# Properties predicted by machine learning for materials that may not exist

At the ML-r²SCAN level, Pr₃RuLa₂ (P4/mmm) shows an optical reflectivity R at 550 nm of 59.6 %.